Surrogate-model predictions

According to ML-predicted HSE06, Mo_int carrying total charge +2 in tetragonal SrTiO3 has a migration barrier of 1.74 eV. According to surrogate HSE06, Fe(i) with charge +4 in α-Al2O3 has a hopping barrier for long-range diffusion of 4.37 eV.